Estimates, from a fitted model

For each compound: ML-estimated mean atomic volume [Å³]; ML-estimated Debye temperature [K]; ML-estimated formation enthalpy [eV atom⁻¹]
Nd$_{6}$S$_{4}$ClN$_{3}$ | 21.9, 278, -2.18
Bi$_{21}$Co$_{2}$Zn$_{3}$Nd$_{9}$ | 28.1, 156, -0.64
Ag$_{4}$CaS$_{3}$O$_{12}$ | 13.26, 263, -1.42
FeAgI3O9 | 14.81, 249, -0.57
ZrNiBi | 19.42, 258, -0.48
As$_{2}$Mo$_{2}$O$_{12}$Pb | 13.85, 339, -1.67
TaTbSr$_{2}$O$_{6}$ | 14.24, 425, -3.48
PdNdCsO$_{3}$ | 17.46, 307, -2.19
MnLi$_{5}$KP$_{4}$O$_{14}$ | 11.73, 513, -2.63
SnVCe | 24.0, 230, -0.54
Zr$_{2}$GdSi$_{2}$ | 20.4, 371, -0.88
ZrSe4F6 | 19.30, 196, -2.08
Mo$_{3}$NaCsO$_{10}$ | 16.10, 258, -2.09
WNiErNaO$_{6}$ | 11.27, 423, -2.51
LiSb2Br5 | 30.2, 145, -0.87
CaSb$_{2}$F$_{8}$ | 15.83, 249, -2.87
Cu5H12N10O6 | 10.13, 285, -0.21
LaSbBr3 | 33.3, 161, -1.70
La$_{5}$Te$_{2}$C$_{2}$ | 26.8, 227, -1.02
BC$_{6}$Cl$_{4}$F$_{3}$N$_{2}$Se | 17.40, 177, -0.44
BaY$_{1.9}$Dy$_{0.1}$Si$_{2}$O$_{7}$F$_{2}$ | 13.42, 453, -3.72
Cu$_{3}$FO$_{6}$VZn | 11.81, 390, -1.55
InSCl | 24.8, 197, -1.04
HfSm4Li3 | 27.9, 180, -0.03